ML estimates for materials that may not exist (not calculations).

According to ML-DFT (r2SCAN), SnMo3(PO4)6 (space group R3) has an estimated least direct gap slope with log volume of -0.95 eV.

According to ML-DFT (r2SCAN), La6Sb4O12Te3 (space group Fd-3m, #227) has an estimated least direct gap slope with log volume of 3.17 eV.

At the ML-r²SCAN+U+rVV10 level, Mn4SrHS2O13 (space group P4/nbm, #125) shows an estimated least direct gap slope with log volume of 1.32 eV.

According to ML-DFT (r2SCAN), La2O2Te3I2 (space group P-3m1, #164) has an estimated least direct gap slope with log volume of 1.65 eV.

According to ML-r²SCAN+U, Ba3CrV2O9 (space group C2/m) has an estimated least direct gap slope with log volume of 2.15 eV.

At the ML-DFT (r2SCAN) level, CuZn2V2O8 (space group R-3) shows an estimated least direct gap slope with log volume of 1.30 eV.

At the ML-DFT (r2SCAN) level, WBa2N3 (space group P-1, #2) shows an estimated least direct gap slope with log volume of 0.67 eV.

At the ML-DFT (r2SCAN) level, WY6O12 (space group R-3, #148) shows an estimated least direct gap slope with log volume of 1.20 eV.